Machine-learning estimates for known or invented materials.

With ML-PBE0, we obtain for Ba6SrTh(InO3)6 [R-3, No. 148] an estimated electronic band gap of 4.37 eV. Calculations on Y3Mg2In3SnGe3O18 [P21/c, No. 14] with ML-HSE yield an estimated electronic band gap of 2.81 eV. With ML-GW (G₀W₀@r²SCAN), we obtain for YZrF7 [P21, No. 4] an estimated electronic band gap of 10.90 eV. With ML-HSE06+D3, we obtain for O [Cc] an estimated electronic band gap of 4.42 eV.